Q: What does ML-DFT (r2SCAN) give for YCu$_{3}$Sc [I4mm, tetragonal]?
A: The interband ε$_{2}$ at 5 eV is 6.68.

Task: estimate the ML-DFT (r2SCAN) result for NiBe2 [P63/mmc].
Answer: interband ε$_{2}$ at 5 eV 7.52

Task: estimate the ML-DFT (r2SCAN) result for Nb4RuNi3 [I4/mmm].
Answer: interband ε$_{2}$ at 5 eV 12.7

Q: What does ML-r²SCAN+rVV10 give for La4RhPY2 [P2/m]?
A: The interband ε$_{2}$ at 5 eV is 6.43.

Task: estimate the ML-DFT (r2SCAN) result for BaBr [Pm-3m, cubic].
Answer: interband ε$_{2}$ at 5 eV 2.21

Q: What does ML-DFT (r2SCAN) give for PaCo$_{3}$ [P6$_{3}$/mmc, hexagonal]?
A: The interband ε$_{2}$ at 5 eV is 11.0.

Q: What does ML-DFT (r2SCAN) give for VNiRuRh [Pmmm]?
A: The interband ε$_{2}$ at 5 eV is 6.30.

Q: What does ML-DFT (r2SCAN) give for La$_{2}$MgPt$_{2}$ [P4/mbm, tetragonal]?
A: The interband ε$_{2}$ at 5 eV is 7.07.

Q: What does ML-DFT (r2SCAN) give for Li₃NdAs₂ [#164]?
A: The interband ε$_{2}$ at 5 eV is 9.6.

Task: estimate the ML-DFT (r2SCAN) result for HfZn12In5Rh3 [P2/m].
Answer: interband ε$_{2}$ at 5 eV 7.02

Task: estimate the ML-DFT (r2SCAN) result for ScTaH$_{4}$Au$_{2}$ [I-4m2, tetragonal].
Answer: interband ε$_{2}$ at 5 eV 8.01

Q: What does ML-DFT (r2SCAN) give for Sc$_{5}$RuPb$_{3}$ [P6$_{3}$/mcm, hexagonal]?
A: The interband ε$_{2}$ at 5 eV is 9.8.

Task: estimate the ML-r²SCAN+rVV10 result for Mg2Ge2Bi [P21/m].
Answer: interband ε$_{2}$ at 5 eV 6.22

Task: estimate the ML-DFT (r2SCAN) result for La$_{2}$Zn$_{2}$Ga$_{8}$Ag$_{3}$ [I4/mmm, tetragonal].
Answer: interband ε$_{2}$ at 5 eV 5.32

Task: estimate the ML-DFT (r2SCAN) result for Y$_{2}$NiSi [Amm2, orthorhombic].
Answer: interband ε$_{2}$ at 5 eV 7.53

Task: estimate the ML-DFT (r2SCAN) result for La$_{2}$ZnNa$_{2}$ [P4/mbm, tetragonal].
Answer: interband ε$_{2}$ at 5 eV 3.53

Q: What does ML-r²SCAN+rVV10 give for Mg$_{4}$ScS$_{5}$ [I4/mmm, tetragonal]?
A: The interband ε$_{2}$ at 5 eV is 5.10.

Q: What does ML-r²SCAN+rVV10 give for ScTe$_{2}$S [Cmcm, orthorhombic]?
A: The interband ε$_{2}$ at 5 eV is 7.55.

Task: estimate the ML-DFT (r2SCAN) result for RuRh$_{6}$Pt [P4/mmm, tetragonal].
Answer: interband ε$_{2}$ at 5 eV 3.94

Task: estimate the ML-DFT (r2SCAN) result for palladium disulfide [C2/m, monoclinic].
Answer: interband ε$_{2}$ at 5 eV 5.14

Q: What does ML-DFT (r2SCAN) give for SnInO [P2$_{1}$/c, monoclinic]?
A: The interband ε$_{2}$ at 5 eV is 5.31.

Task: estimate the ML-DFT (r2SCAN) result for TeLa$_{4}$ [I4/m, tetragonal].
Answer: interband ε$_{2}$ at 5 eV 4.85

Q: What does ML-DFT (r2SCAN) give for NiAuSe2 [R-3m]?
A: The interband ε$_{2}$ at 5 eV is 7.42.

Q: What does ML-r²SCAN+rVV10 give for CaY$_{5}$Te$_{6}$ [C2/m, monoclinic]?
A: The interband ε$_{2}$ at 5 eV is 9.4.

Q: What does ML-DFT (r2SCAN) give for Y3WHg2 [P4/mmm]?
A: The interband ε$_{2}$ at 5 eV is 6.84.

Task: estimate the ML-DFT (r2SCAN) result for HfV5B4 [P4/m].
Answer: interband ε$_{2}$ at 5 eV 10.7

Task: estimate the ML-DFT (r2SCAN) result for Ba$_{3}$Y$_{2}$In$_{3}$ [Cmcm, orthorhombic].
Answer: interband ε$_{2}$ at 5 eV 4.48

Q: What does ML-DFT (r2SCAN) give for Al8Ga [I4/mmm]?
A: The interband ε$_{2}$ at 5 eV is 1.22.

Task: estimate the ML-DFT (r2SCAN) result for TeP2 [Cmc21].
Answer: interband ε$_{2}$ at 5 eV 11.0

Q: What does ML-DFT (r2SCAN) give for La2Pd4Si3Bi [P-4m2]?
A: The interband ε$_{2}$ at 5 eV is 8.38.

Q: What does ML-DFT (r2SCAN) give for CaRhIn [Pnma]?
A: The interband ε$_{2}$ at 5 eV is 3.75.

Q: What does ML-DFT (r2SCAN) give for Ba2CaGa2 [C2/c]?
A: The interband ε$_{2}$ at 5 eV is 4.21.